Properties predicted by machine learning for real and hypothetical materials (not calculations).

1. GaP0.4375As0.5625/AlAs heterojunction, coherently strained to (001)-oriented InAs: ML-HSE06 + spin-orbit coupling (remark: this method failed a lab check) ΔEv (first layer relative to the second layer) 0.48 eV